Machine-learning estimates, not calculations

Calculations on Ni_i diffusion in ordered zinc-blende GeSi (neutral) with estimated r2SCAN meta-GGA yield a migration barrier of 0.47 eV.
With estimated r2SCAN meta-GGA, we obtain for Se migration by the vacancy mechanism in ZrO2 (P21/c) (monoclinic, on O's site, paired with a vacancy of O, charge -2) a migration barrier of 3.1 eV.
With estimated r2SCAN meta-GGA, we obtain for Ge_i diffusion in AsGa (-2 charge state) a migration barrier of 0.96 eV.
With ML-predicted HSE06 hybrid DFT, we obtain for W_i diffusion in TeZn (+2 charge state) a migration barrier of 1.27 eV.
Calculations on C_i diffusion in θ-Al2O3 (+2 charge state) with ML-predicted r2SCAN meta-GGA yield a migration barrier of 1.33 eV.
Calculations on vacancy-mediated Zn diffusion on the Ti sublattice in rock-salt CTi with ML-predicted r2SCAN meta-GGA yield a migration barrier of 4.85 eV.
With ML-r2SCAN meta-GGA, we obtain for vacancy-mediated W diffusion on the Si sublattice in fluorite-type CoSi2 a migration barrier of 2.16 eV.
With surrogate r2SCAN meta-GGA, we obtain for Zn migration by the vacancy mechanism in Mo (Im-3m) (bcc, on Mo's site, paired with a vacancy of Mo) a migration barrier of 1.5 eV.
With ML-r2SCAN meta-GGA, we obtain for In_i diffusion in 3C-CSi (+3 charge state) a migration barrier of 3.28 eV.
Calculations on Ti_i diffusion in monoclinic HfO2 (+1 charge state) with estimated r2SCAN meta-GGA yield a migration barrier of 2.86 eV.
Calculations on vacancy-mediated Mn diffusion on the C sublattice in diamond-cubic C (neutral) with ML-predicted r2SCAN meta-GGA yield a migration barrier of 7.88 eV.
Calculations on Ta migration by the vacancy mechanism in Si (Fd-3m) (diamond-cubic, on Si's site, paired with a vacancy of Si, charge +1) with ML-HSE06 hybrid DFT yield a migration barrier of 2.2 eV.